Calculated results with some random noise added

approximate HSE gives a nearest-neighbor Ca_La–Sr_La pair in rhombohedral lanthanum aluminium oxide a complex binding energy (Fermi energy at mid-gap, positive if bound) of -0.09 eV.